# Machine-learning estimates for possibly hypothetical materials (not first-principles results)

Calculations on N15H14F2O3S (space group P-1) with ML-r2SCAN+rVV10 yield an E_form of -0.3 eV per atom.
Calculations on BiSc3(BO3)4 (space group R-3) with ML-r2SCAN+U yield an E_form of -3.0 eV per atom.
Calculations on Hf2As3Pt4Rh8 (space group P-62m) with ML-r2SCAN yield an E_form of -0.6 eV per atom.
Calculations on SrMoAs2 (space group I-42d) with ML-r2SCAN+rVV10 yield an E_form of -0.5 eV per atom.